orthorhombic FeP$_{2}$ (001) covered by cubic NbN (100) by ML-r2SCAN+rVV10 with HSE06 band edges (remark: this method failed a lab check) -> Φ$_{Bn}$ 0.84 eV
a-Si$_{75}$N$_{16}$O$_{9}$ (2.383 g/cc) by ML-r²SCAN (remark: a learned potential made the glass) -> static dielectric constant ε$_{0}$ 14.3
Hf$_{2}$BiCu (P4/mmm) by ML-r²SCAN -> E$_{form}$ -0.07 eV/atom
amorphous Si72Pb28 oxide by ML-r²SCAN (remark: a learned potential made the glass) -> static dielectric constant ε$_{0}$ 7.45
Sr$_{2}$Ti$_{4}$AgPt$_{5}$ (Cmcm) by ML-r²SCAN -> E$_{form}$ -0.82 eV/atom
cubic Pr$_{2}$O$_{3}$ (110)/cubic Cu$_{3}$VSe$_{4}$ (110) interface by ML-r2SCAN+rVV10 (remark: this method failed a lab check) -> W$_{sep}$ 1.03 J/m²
a-Si$_{0.95}$Mg$_{0.05}$O$_{1.06}$N$_{0.59}$ by an ML model of a learned potential -> mass density 2.61 g/cm3
Ca$_{2}$AlRh$_{3}$S$_{8}$(20-25) (R-3m) by ML-r2SCAN+rVV10 -> specific surface energy 1.00 J/m²
Ba$_{2}$SeO$_{5}$(010) (Fmm2) by ML-r²SCAN -> E$_{vac}$ − E$_{VBM}$ 5.28 eV
Ba$_{2}$Re$_{6}$Se$_{11}$(01-12) (R-3c), from the bulk band edges by ML-HSE06 -> E$_{vac}$ − E$_{VBM}$ 4.76 eV
Ti$_{12}$Nb$_{9}$Rh$_{2}$Au(012) (P2$_{1}$/m) by ML-r²SCAN -> workfunction 3.98 eV
Sr$_{2}$PO$_{3}$N (Pnma), lithium substituting for strontium (LiSr) by ML-r2SCAN with HSE06 band edges (remark: further charges may be stable) -> transition level ε(0/-) measured from the VBM 1.23 eV
K$_{12}$Sb$_{4}$PN$_{3}$ (Im-3m) by ML-HSE06 -> predicted energy band gap 0.94 eV
CsLiBeCl$_{4}$ (P2$_{1}$/m) by ML-HSE06 -> predicted energy band gap 7.10 eV
SrCoGe$_{3}$ (Cmmm) by ML-r²SCAN -> intrinsic resistivity at 300 K 47 micro-ohm cm
cubic Ge (100) covered by tetragonal W$_{5}$Si$_{3}$ (110) by ML-r2SCAN+rVV10 with HSE06 band edges (remark: this method failed a lab check) -> Φ$_{Bn}$ 0.61 eV